Machine-learning estimates, not calculations

CuAu(101)/KCl(110) | surrogate r2SCAN+rVV10 (remark: this method failed a lab check: a work of adhesion's change between two substrates) | interfacial cleavage energy: 0.5 J m⁻²
Pnma NiSi(011) on P63/mmc Ta3AlC2(0001) | surrogate r2SCAN+rVV10 | work of separation (WoS): 4.8 J m⁻²
trigonal Ag2BaS2(0001) covered by orthorhombic Ag5SbS4(010) | surrogate r2SCAN+rVV10 | work of separation (WoS): 0.5 J m⁻²
hexagonal NiSb(10-10) covered by tetragonal FePt(100) | surrogate r2SCAN+rVV10 | work of separation (WoS): 2.6 J m⁻²
cubic Ta(110) covered by tetragonal MoSi2(001) | surrogate r2SCAN+rVV10 | work of separation (WoS): 4.7 J m⁻²
Pm-3m RuAl(111) on P63/mmc La(0001) | surrogate r2SCAN+rVV10 | work of separation (WoS): 4.2 J m⁻²
La(111)/MgF2(100) | surrogate r2SCAN+rVV10 (remark: this method failed a lab check: a work of adhesion's change between two substrates) | interfacial cleavage energy: 0.6 J m⁻²
cubic ZnGa2O4(100) covered by cubic CuS2(100) | surrogate r2SCAN+rVV10 (remark: this method failed a lab check: work of separation) | work of separation (WoS): 1.2 J m⁻²
orthorhombic CaZrO3(010) covered by tetragonal FePd(001) | surrogate r2SCAN+rVV10 (remark: this method failed a lab check: work of separation) | work of separation (WoS): 2.2 J m⁻²
cubic SiC2N4(100) covered by cubic TiC(100) | surrogate r2SCAN+rVV10 (remark: this method failed a lab check: work of separation) | work of separation (WoS): 0.9 J m⁻²
orthorhombic RuB2(001) covered by cubic HoTl(111) | surrogate r2SCAN+rVV10 | work of separation (WoS): 3.5 J m⁻²
orthorhombic IrSi(101) covered by orthorhombic TiB(210) | surrogate r2SCAN+rVV10 | work of separation (WoS): 3.7 J m⁻²